Na2WO4 (space group Fd-3m), neutral v_O center, oxygen-rich environment / ML-r²SCAN / formation enthalpy: 5.49 eV
C19H14NP (space group P-1), neutral v_N center, nitrogen-rich environment / ML-r²SCAN+rVV10 / formation enthalpy: 2.34 eV
TlBi4In6AlS18 (space group Pm), neutral v_S center, sulfur-rich environment / ML-HSE06+D3 / formation enthalpy: 0.69 eV
LaBeIn2Ir3 (space group I4_1/amd), neutral v_Be center, beryllium-rich environment / ML-r²SCAN / formation enthalpy: 1.78 eV
ZrAu2 (space group I4/mmm), neutral v_Au center, gold-rich environment / ML-r²SCAN / formation enthalpy: 1.47 eV
Mg4O3Se (space group Cm), neutral v_Mg center, magnesium-rich environment / ML-r²SCAN+rVV10 / formation enthalpy: 6.69 eV
LaYO3 (space group R-3c), neutral La vacancy, La-rich / ML-r²SCAN / formation enthalpy: 12.56 eV
LaHf6N9 (space group P-31m), neutral v_N center, nitrogen-rich environment / ML-GGA-PBEsol / formation enthalpy: 3.48 eV
La4CP (space group I41md), neutral P vacancy, P-rich / ML-r²SCAN / formation enthalpy: 4.11 eV
Be3W2O9 (space group R-3m), neutral v_O center, oxygen-rich environment / ML-r²SCAN / formation enthalpy: 5.18 eV
Zr4CuSnC2 (space group P-6m2), neutral Cu vacancy, Cu-rich / ML-r²SCAN / formation enthalpy: 0.71 eV
K2SiO3 (space group Cmcm), neutral v_K center, potassium-rich environment / ML-r²SCAN / formation enthalpy: 4.40 eV
Ba3CaIr2O9 (space group C2/c), neutral Ba vacancy, Ba-rich / ML-r²SCAN / formation enthalpy: 7.14 eV
Ti7V2Sn2C8 (space group P-3m1), neutral Va_C center, carbon-rich environment / ML-r²SCAN / formation enthalpy: 0.88 eV
BePd13 (space group C2/m), neutral v_Be center, beryllium-rich environment / ML-r²SCAN / formation enthalpy: 2.40 eV
SiAsTe3 (space group R-3), neutral v_Si center, silicon-rich environment / ML-r²SCAN+rVV10 / formation enthalpy: 0.84 eV
AgHfGeS4 (space group I-4), neutral v_Hf center, hafnium-rich environment / ML-r²SCAN / formation enthalpy: 4.42 eV
Mg5Ag6Al (space group Immm), neutral v_Ag center, silver-rich environment / ML-r²SCAN / formation enthalpy: 0.63 eV
ScRu2Si2 (space group I4/mmm), neutral v_Si center, silicon-rich environment / ML-r²SCAN / formation enthalpy: 4.27 eV
PdIn (space group Pm-3m), neutral v_Pd center, palladium-rich environment / ML-r²SCAN / formation enthalpy: 0.72 eV
Zr4BN2 (space group Cmcm), neutral v_N center, nitrogen-rich environment / ML-r²SCAN / formation enthalpy: 4.18 eV
MoIn26SnP26 (space group F-43m), neutral v_Mo center, molybdenum-rich environment / ML-r²SCAN+rVV10 / formation enthalpy: 1.28 eV
Li2Cu4Sn3Hg6O15 (space group P4/nmm), neutral v_O center, oxygen-rich environment / ML-r²SCAN+rVV10 / formation enthalpy: 1.77 eV
Hf4Zr20CN5 (space group P-42m), neutral v_N center, nitrogen-rich environment / ML-r²SCAN / formation enthalpy: 4.09 eV